Machine-learning estimates, not calculations

{"compound": "zinc-blende GaAs", "space_group": "F-43m", "system": "F on As's site next to a vacancy of As", "method": "ML-predicted HSE", "pair binding energy for Fermi energy at the conduction band edge (energy cost of separating the pair) [eV]": 0.86}
{"compound": "alpha-quartz SiO2", "space_group": "P3_221, No. 154", "system": "Na–P defect pair (Na_i–P_Si)", "method": "ML-estimated HSE", "pair binding energy for (P_Si–Na_i)^•• formed from P_Si^• + Na_i^• (energy cost of separating the pair) [eV]": -1.29}
{"compound": "w-AlN", "system": "C–Fe defect pair (C_i–Fe_Al)", "method": "ML-predicted HSE", "pair binding energy for neutral pair from neutral constituents (energy cost of separating the pair) [eV]": 1.06}
{"compound": "wurtzite BeO", "space_group": "P6_3mc, No. 186", "system": "Fe–C defect pair (Fe_Be–C_O)", "method": "ML-HSE", "pair binding energy for (C_O–Fe_Be)′′′′ formed from C_O′′ + Fe_Be′′ (energy cost of separating the pair) [eV]": -1.2}